Estimates only: a machine-learned model predicted what each named method would give, and no value below is a calculation or measurement. Some random noise has been added.

The ML-estimated DFT-HSE06 prediction for the complex binding energy (neutral defects, positive means attraction) of a vacancy of Mg next to interstitial Pt in MgO (Fm-3m) is 7.7 eV.
What does ML-estimated DFT-HSE06 give for the binding energy (positive if they attract) (between neutral defects) of the complex formed by Zr-site Be and O-site Br in zircon-type ZrSiO4? 7.33 eV.
When Ga on Si's site next to Sb on Zr's site in ZrSiO4 (I41/amd) is treated with ML-estimated DFT-HSE06, the binding energy (positive if they attract) (between neutral defects) is 5.6 eV.
ML-estimated DFT-HSE06 | a vacancy of As next to Mn on B's site in cubic BAs (F-43m) | pair binding energy (positive means attraction) for neutral pair from neutral constituents | about 2.6 eV
If ML-estimated DFT-HSE06 is used for the oxygen self-interstitial next to a tungsten interstitial in beta-gallium oxide, the resulting Eb for neutral defects (positive if bound) is about 4.8 eV.
This section concerns interstitial Cu next to interstitial Pt in rutile GeO2 (P42/mnm), whose binding energy of the complex (neutral defects, positive means attraction) in ML-estimated DFT-HSE06 is 0.6 eV.
The value we adopt for the ML-estimated DFT-HSE06 binding energy (positive if they attract) (between neutral defects) of Cu on In's site next to Ge on Ga's site in CuAu-I ordered InGaAs2 (P-4m2, an ordered alloy) is 0.6 eV.
Next is interstitial Al next to interstitial Ta in tetragonal SrTiO3 (I4/mcm), where ML-estimated DFT-HSE06 puts the binding energy (positive if they attract) (between neutral defects) at 0.7 eV.
ML-estimated DFT-HSE06 puts the pair binding energy for neutral pair from neutral constituents (energy released on pairing) for a Nb-on-Si substitution neighboring a C-on-N substitution in β-silicon nitride at 4.2 eV.
In the ML-estimated DFT-HSE06 description of the vacancy-nickel pair (VO–NiCe) in fluorite CeO2, the Eb (positive means attraction) for neutral pair from neutral constituents is 1.3 eV.
The predicted Eb (isolated defects minus complex) for neutral pair from neutral constituents for interstitial Cu next to interstitial F in α-Al2O3 (R-3c), using ML-estimated DFT-HSE06, is about 5.2 eV.
For a complex of substitutional F on the Sb site and substitutional Se on the Sb site (F_Sb–Se_Sb) in zinc-blende gallium antimonide, ML-estimated DFT-HSE06 gives the association energy for neutral defects (positive means attraction) as 0.3 eV.
